Estimated by a model fitted to DFT

I4_1/amd Sn(101)/Fm-3m LaBi(100)
functional: surrogate r2SCAN+rVV10
work of separation W_sep: 1 J m-2

Sc(0001) on ZrSi2(001) (C49 type)
functional: surrogate r2SCAN+rVV10
remark: this method has passed no lab check, and failed one on pairs that react
work of separation W_sep: 3.1 J m-2